Machine-learning estimates, not calculations

estimated HSE06 hybrid DFT predicts that a Cl interstitial adjacent to Cd at the In position in InP has a binding energy Eb (positive if bound) for neutral pair from neutral constituents of 1.51 eV.
ML-predicted HSE06 hybrid DFT predicts that Ti at the Si position adjacent to Ti at the Si position in β-Si3N4 has a binding energy Eb (positive if bound) for Fermi level at the conduction band minimum of -1 eV.